Calculated results with some random noise added

| compound | symmetry | system | method | remark | result |
|---|---|---|---|---|---|
| beta-silicon nitride | - | C–Hf defect pair (C_N–Hf_Si) | approximate hybrid DFT (HSE06) | - | binding energy (positive if they attract) (C_N(-1) + Hf_Si(0) → C_N–Hf_Si(-1)) -0.44 eV |
| monoclinic hafnium oxide | - | Sn–vacancy defect pair (Sn_Hf–V_Hf) | approximate hybrid DFT (HSE06) | the host may rearrange around Sn_Hf–v_Hf(0); Sn_Hf–v_Hf can rearrange into a lower defect; the host may rearrange around v_Hf(0) | binding energy (positive if they attract) (Sn_Hf(0) + v_Hf(0) → Sn_Hf–v_Hf(0)) -1.03 eV |
| monoclinic ZrO2 | P21/c | Ga on Zr's site next to a vacancy of O | approximate hybrid DFT (HSE06) | - | binding energy (positive if they attract) (between neutral defects) 3.87 eV |
| cassiterite (tin dioxide) | - | F–vacancy defect pair (F_O–V_O) | approximate hybrid DFT (HSE06) | - | binding energy (positive if they attract) (between neutral defects) 0.55 eV |
| C | Fd-3m | B on C's site next to Sn on C's site | approximate hybrid DFT (HSE06) | - | binding energy (positive if they attract) (B_C(-1) + Sn_C(0) → B_C–Sn_C(-1)) -1.04 eV |
| wurtzite AlN | P63mc | S on N's site next to S on N's site | approximate hybrid DFT (HSE06) | - | binding energy (positive if they attract) (S_N(0) + S_N(0) → S_N–S_N(0)) 0.1 eV |
| rock salt magnesium oxide | - | Al–H defect pair (Al_Mg–H_i) | approximate hybrid DFT (HSE06) | - | binding energy (positive if they attract) (Fermi level at the conduction band's bottom) 0.94 eV |
| 4H-SiC | P63mc | Ge on Si's site next to Mg on Si's site | approximate hybrid DFT (HSE06) | - | binding energy (positive if they attract) (between neutral defects) 0.34 eV |
| cubic yttrium oxide | Ia-3, cubic | Si–Si defect pair (Si_Y–Si_Y) | approximate hybrid DFT (HSE06) | - | binding energy (positive if they attract) (Si_Y(+1) + Si_Y(+1) → Si_Y–Si_Y(+2)) 0.36 eV |
| β-gallium oxide | - | Si–Zr defect pair (Si_Ga–Zr_Ga) | approximate hybrid DFT (HSE06) | - | binding energy (positive if they attract) (Si_Ga(+1) + Zr_Ga(+1) → Si_Ga–Zr_Ga(+2)) -0.25 eV |
| zinc blende aluminum arsenide | F-43m, cubic | Te–H defect pair (Te_As–H_i) | approximate hybrid DFT (HSE06) | - | binding energy (positive if they attract) (between neutral defects) 2.84 eV |
| wurtzite GaN | P63mc | C on Ga's site next to O on N's site | approximate hybrid DFT (HSE06) | - | binding energy (positive if they attract) (C_Ga(+1) + O_N(+1) + e⁻ → C_Ga–O_N(+1)) 1.24 eV |
| diamond cubic silicon | Fd-3m, cubic | Ge–P defect pair (Ge_Si–P_Si) | approximate hybrid DFT (HSE06) | - | binding energy (positive if they attract) (Ge_Si(0) + P_Si(+1) → Ge_Si–P_Si(+1)) -0.04 eV |
| IGZO | P2/m, monoclinic | Li–N defect pair (Li_Zn–N_O), chemically ordered alloy | approximate hybrid DFT (HSE06) | N_O(+4) may not be converged | binding energy (positive if they attract) (Li_Zn(-1) + N_O(+4) → Li_Zn–N_O(+3)) 1.19 eV |
| HfZrO4 | Pc | C on O's site next to Y on Zr's site, an ordered alloy | approximate hybrid DFT (HSE06) | C_O–Y_Zr(+5) has rearranged away from the named sites; C_O–Y_Zr(+5) may not be converged; the host may rearrange around C_O(+6); C_O(+6) may not be converged | binding energy (positive if they attract) (C_O(+6) + Y_Zr(-1) → C_O–Y_Zr(+5)) 0.74 eV |